Surrogate-model predictions for real and hypothetical materials (not calculations).

Calculations on CrGa2Ir4Mn (P4/mmm, no. 123) with ML-r2SCAN yield a modulus of elasticity in shear of 111 GPa. With ML-r2SCAN, we obtain for Co3In (P-1, no. 2) an incompressibility of 131 GPa. With ML-HSE06, we obtain for Ba3Na2AlIn2AgS9 (P-1) a predicted band gap Eg of 3.10 eV. With an ML model of the study of adsorption in HSE06 (starting from r2SCAN's structures), we obtain for a (100)-oriented surface of CrS4Ti2 (C2/m, no. 12) an adsorption energy E_ads of CO calculated with the HSE06 hybrid functional of -0.96 eV. Calculations on BeCu3 (P4/mmm, no. 123) with ML-r2SCAN yield an incompressibility of 160 GPa. Calculations on the cubic TlBr(110)/cubic Co2MnSi(110) interface with ML-r2SCAN+rVV10 (remark: this method failed a lab check) yield an ideal work of separation of 1.06 J/m². Calculations on a-Ga13As12Sb33Se42 with ML-r2SCAN+D3 (remark: a learned potential made the glass) yield a formation energy per atom of -0.22 eV/atom. Calculations on AuCo4La8 (C2/m, no. 12) with ML-r2SCAN yield a plasma frequency ωp of 2.30 eV. With ML-r2SCAN+rVV10, we obtain for bilayer HfNCl (remark: this method failed a lab check) a W_sep of 0.251 J/m². With an ML model of the study of a defect (r2SCAN, against HSE06's band edges, with one trapped carrier's self-interaction removed), we obtain for N on S's site in ZnBeS2 (R3m) (remark: further charges may be stable) a ΔHf of the defect at EF = E_VBM + Eg/2 in its most favorable growth limit of 1.11 eV. With ML-r2SCAN+rVV10, we obtain for the B1 LaBi(100)/HfO2(010) [Pbca] interface (remark: this method failed a lab check) an ideal work of separation of 1.22 J/m². With ML-r2SCAN, we obtain for La2YLu6In3S6O12 (P-1) an electronic dielectric permittivity εel (r2SCAN meta-GGA) of 5.18. Calculations on C substituting for O in CaGeO3 (calcium metagermanate) (P21/c, no. 14) with ML-r2SCAN with HSE06 band edges (remark: further charges may be stable) yield a (−/0) defect level above the top of the valence band of 3.49 eV. Calculations on an amorphous SiO2–HfO2 dielectric stack incorporating a layer of Ga–Cs–O with cation fractions of 75% Ga and 25% Cs with ML-r2SCAN (remark: a learned potential made the glass; this method failed a lab check; the HfO2 is largely crystalline) yield a ΔVt of -0.537 V. With ML-r2SCAN+rVV10, we obtain for LaOPPt (P4/nmm, no. 129) a formation energy of -2.15 eV/atom. With ML-r2SCAN+rVV10 on a learned potential's paths, we obtain for interstitial S diffusion in S3SbSc (R-3m, no. 166) (path: the easiest) an activation energy for migration of 0.60 eV. With ML-r2SCAN, we obtain for Ag2Pd2Zn5 (C2/m) a predicted band gap Eg of 0.00 eV. With ML-HSE06, we obtain for AsRb3S11Si2Th2 (P3m1, no. 156) a predicted band gap Eg of 2.95 eV. With ML-r2SCAN+rVV10, we obtain for amorphous 54.2TiO2·20.5In2O3·25.3ZnO (remark: a learned potential made the glass) a formation energy per atom of -2.56 eV/atom. With ML-r2SCAN+rVV10, we obtain for the cubic LuPd(110)/trigonal Sm2O2S(01-11) interface (remark: this method failed a lab check) an ideal work of separation of 1.32 J/m². With ML-r2SCAN with HSE06's shift, we obtain for amorphous 84TiO2·6.4Nb2O5·9.6ZnO (remark: a learned potential made the glass; this method failed a lab check) a predicted Tauc-plot optical bandgap of 4.03 eV. Calculations on Cd3N on a-HfO2 with ML-r2SCAN (remark: a learned potential made the glass) yield an unrelaxed W_sep of 0.99 J/m². With ML-r2SCAN, we obtain for Sr2Mn4Ga2Rh2N3 (P4) a room-temperature resistivity of 78 μΩ cm. Calculations on BrCl3Gd2I2 (P3m1, no. 156) with ML-r2SCAN+rVV10 yield a hole eff. mass of 1.79 m_0. With ML-HSE06 with spin–orbit coupling, we obtain for Hg0.6875Zn0.25Cd0.0625Te/Hg0.375Cd0.625Se0.5625Te0.4375, (001) orientation, at the in-plane lattice constant of Cd0.4375Mg0.5625Te (remark: this method failed a lab check) a CBO (Hg0.375Cd0.625Se0.5625Te0.4375 relative to Hg0.6875Zn0.25Cd0.0625Te) of -0.08 eV. Calculations on Ba2CaAl2As4 (Ama2) with ML-r2SCAN+rVV10 yield a modulus of elasticity in shear of 27.3 GPa. With ML-r2SCAN, we obtain for LuMoO3 (P21/c, no. 14) an electronic part of the relative permittivity (εel) of 6.16. With ML-r2SCAN+rVV10, we obtain for a neutral K vacancy in K6Ge7Te6SeS6 (Imm2) (K-rich) a formation energy E_f of 3.48 eV. With ML-r2SCAN+rVV10 with HSE06 band edges, we obtain for a stannite-type Cu2CdSnTe4(001)/stannite-type Ag2ZnSnS4(001) stack a VBO (Cu2CdSnTe4 relative to Ag2ZnSnS4) of 0.67 eV. With ML-r2SCAN+rVV10, we obtain for Cs3YTl3I13Cl2 (C2) a predicted band gap Eg of 1.17 eV. With ML-HSE06 with spin–orbit coupling, we obtain for Al0.1875In0.8125As/Al0.75Ga0.25As0.25Sb0.75, (110) orientation, at the in-plane lattice constant of Al0.25Ga0.75P (remark: this method failed a lab check) a CBO (Al0.75Ga0.25As0.25Sb0.75 relative to In0.8125Al0.1875As) of 0.19 eV. With ML-r2SCAN+rVV10, we obtain for La2InGaO5 (Cmc21) a formation energy of -2.77 eV/atom.